Estimated by a model fitted to DFT

A nearest-neighbor pair of an O_i interstitial and lutetium on the aluminum site in wurtzite AlN (P63mc) was studied in ML-predicted HSE06, where its binding energy (positive if they attract) (Fermi level at the conduction band's bottom) equals 0.83 eV.

Substitutional Ga on the Mo sublattice beside F at a S site in 2H-MoS2 (P63/mmc) was studied in ML-estimated HSE06, where its binding energy of the complex formed via F_S(+1) + Ga_Mo(-1) → F_S–Ga_Mo(0) equals 1.2 eV.

Within ML-HSE06, the 1NN complex of the Ag-on-In substitution with one La atom in place of a host In atom in bixbyite In2O3 is found to have a complex binding energy with E_F at the host's own trapped hole's level of 0.1 eV.

Within ML-estimated HSE06, a Ni atom at an interstitial site beside Ba in place of one Zr atom in monoclinic ZrO2 is found to have a fixed-charge binding energy for Ba_Zr(0) + Ni_i(+2) → Ba_Zr–Ni_i(+2) of 0.53 eV.